Estimated by a model fitted to DFT

Crystal; Symmetry; Case; Method; Remark; Result
w-AlN; -; nearest-neighbour pair of substitutional Mg on the Al site and the As_N substitutional defect; ML-estimated HSE06; -; defect-pair binding energy for As_N(0) + Mg_Al(-1) → As_N–Mg_Al(-1) -0.12 eV
4H-silicon carbide; -; vanadium atom occupying a C lattice site adjacent to a C vacancy defect; ML-HSE06; -; binding energy (positive if they attract) (vanadium_C(-1) + v_C(0) → vanadium_C–v_C(-1)) 2.59 eV
monoclinic HfO2; -; Sc on Hf's site next to Ta on Hf's site; ML-HSE06; -; binding energy at E_F = the host's own trapped hole's level -0.09 eV
GaN; P63mc; interstitially diffusing S in charge state -2, wurtzite; ML-predicted HSE06; -; long-range migration barrier 1.34 eV
diamond cubic Si; Fd-3m; Li atom at an interstitial site beside Ag replacing a Si atom; ML-predicted HSE06; -; energy gain upon Ag_Si(-2) + Li_i(+1) + e⁻ → Ag_Si–Li_i(-2) 1.22 eV
ZrO2; -; interstitial Ni with charge 0, tetragonal; ML-estimated r2SCAN; -; diffusion barrier 1.31 eV
alpha-quartz SiO2; P3221; 1NN complex of a single Be atom replacing Si with an extra Cu atom between lattice sites; ML-HSE06; -; neutral binding energy 7.4 eV
sapphire (Al2O3); -; one Mo atom in place of a host Al atom adjacent to Hf substituting for Al; ML-predicted HSE06; -; pair binding energy at total charge -3 1.53 eV
wurtzite ZnO; P63mc; La substituting for Zn next to Ni at a Zn site; ML-estimated HSE06; -; binding energy (positive if they attract) (La_Zn(+1) + Ni_Zn(0) → La_Zn–Ni_Zn(+1)) 0.05 eV
bixbyite Sc2O3; -; Fe_Sc-Ti_Sc pair; ML-HSE06; -; binding energy (attraction positive) for Fe_Sc(+2) + Ti_Sc(+1) → Fe_Sc–Ti_Sc(+3) -0.36 eV
rock-salt MgO; -; interstitial Pt [0]; ML-predicted r2SCAN; -; activation energy for migration 0.87 eV
orthorhombic Si2N2O; -; single Ta atom replacing Si and H at an interstitial site on neighbouring sites; estimated HSE06; shallow levels aren't counted; +2/0 charge-state transition energy above the VBM 2.38 eV
Si3N4; -; Br_i^+3, β-phase; ML-estimated r2SCAN; -; diffusion barrier 0.7 eV
beta-Ga2O3; C2/m; substitutional Mo on the Ga site as a nearest neighbour of the Fe_Ga substitutional defect; ML-estimated HSE06; shallow levels aren't counted; +1/0 transition level relative to the CBM (downward) 1.13 eV
zinc-blende BAs; -; Si_B-Sr_B complex; ML-HSE06; shallow levels aren't counted; ε(+1/0) above the valence band maximum 0.55 eV
InGaZnO4; P2/m; substitutional Be on the Ga sublattice next to W on the In site, an ordered alloy; surrogate HSE06; shallow levels aren't counted; CBM-referenced depth of ε(+1/0) 0.02 eV
germanium; -; nearest-neighbor pair of Zn replacing a Ge atom and In replacing a Ge atom; ML-HSE06; -; association energy for In_Ge(-1) + Zn_Ge(-2) + 2 h⁺ → In_Ge–Zn_Ge(-1) 0.06 eV
bixbyite In2O3; Ia-3; nearest-neighbour pair of an interstitial Cl atom and the W-on-In substitution; ML-predicted HSE06; -; binding energy of the neutral pair -0.29 eV
zircon-type ZrSiO4; -; La substituting for Zr and As on the Zr sublattice side by side; surrogate HSE06; -; energy released by the reaction As_Zr(-1) + La_Zr(-1) → As_Zr–La_Zr(-2) -0.01 eV